Estimates from a network trained on simulations for known or invented materials (not calculations):

When a-Hf–Si–Al–O (13.9 at.% Hf, 12.5 at.% Si, 8.3 at.% Al and 65.3 at.% O) is calculated with ML-r2SCAN+rVV10 (remark: a learned potential made the glass), the modulus of elasticity in tension is 108 GPa.
We ran ML-r2SCAN+rVV10 with HSE06 band edges on ZrN(100)/1L PbI2 (remark: this method failed a lab check) and found that its Schottky barrier height for electrons is 0.45 eV.
We ran ML-r2SCAN, quasi-harmonic to first order on BaSrPbO4 in P1, no. 1 and found that its r²SCAN orientation-averaged coefficient of linear thermal expansion at 300 K is 12.0 10⁻⁶/K.
We ran ML-DFT (r2SCAN) on amorphous CoNbFe alloy (atomic ratio Co:Nb:Fe = 64:23:13) (remark: a learned potential made the glass) and found that its formation energy per atom is 0.07 eV atom⁻¹.
We ran ML-DFT (r2SCAN) on a-Ti–Al–Si–O (22.4 at.% Ti, 6.9 at.% Al, 5.2 at.% Si and 65.5 at.% O) (remark: a learned potential made the glass) and found that its predicted E_g (with band tails) is 2.88 eV.
We ran ML-r2SCAN+rVV10 on a B2 ThTe(100)/hexagonal ZrB2(10-11) junction (remark: this method failed a lab check) and found that its interfacial work of separation is 3.42 J/m².
We ran ML-DFT (r2SCAN) on Pd8Pt2In(10-1) in C2/m, no. 12 and found that its work function Φ is 4.90 eV.
When the interface between CuPd(110) and ThO2(110) is calculated with ML-r2SCAN+rVV10 with HSE06 band edges, the Schottky barrier height for electrons is 3.56 eV.
When TiCuMgIn in Pmmm, no. 47 is calculated with ML-DFT (r2SCAN), the predicted bandgap energy is 0.00 eV.
When the point defect v_Rb^0 in RbPaAs2 in R-3m, no. 166 (Rb-rich limit) is calculated with ML-DFT (r2SCAN), the formation energy is 2.55 eV.
We ran ML-DFT (r2SCAN) on HfZr2Al in P4/mmm, no. 123 and found that its α_V/3 at 300 K is 7.7 10⁻⁶/K.
When ZrRe in Pm-3m, no. 221 is calculated with ML-PBEsol + SOC, the electrical resistivity at 300 K is 7.3 μΩ cm.
We ran ML-r2SCAN+rVV10 on BeInBi4 in Cmcm, no. 63 and found that its predicted bandgap energy is 0.00 eV.
When LaMoN3 in R3c is calculated with ML-DFT (r2SCAN), the r2SCAN-BTE orientationally averaged lattice thermal conductivity at 300 K in the isotopically pure limit is 5.7 W/(m·K).
When monolayer WSi2N4 on IrO2(110) is calculated with ML-r2SCAN+rVV10, the unrelaxed separation energy per unit area is 0.55 J/m².
We ran ML-DFT (r2SCAN) on NaCuCdS2 in C2/c and found that its r2SCAN-BTE orientationally averaged lattice thermal conductivity at 300 K in the isotopically pure limit is 1.04 W/(m·K).